Values estimated by a neural network for materials that may not exist

With an ML model of the study of adsorption in HSE06 (starting from r2SCAN+rVV10's structures), we obtain for Mn3MoSe6(0001) surface (R-3, no. 148) a CO adsorption energy (HSE06) of -0.6 eV.